These calculated values have been blurred a little, so none is exact

An indium dopant on a hafnium site (In_Hf) in ferroelectric orthorhombic HfO2 was studied in approximate HSE06 hybrid DFT (remark: the host may rearrange around In_Hf(+1)), where its transition level above valence band (+1/0) equals 0.39 eV.
The carbon–vacancy complex (C_Si–V_Si) in 3C-SiC (space group F-43m) was studied in approximate HSE06 hybrid DFT (remark: C_Si–v_Si can rearrange into a lower defect), where its transition level above valence band (0/-1) equals 1.63 eV.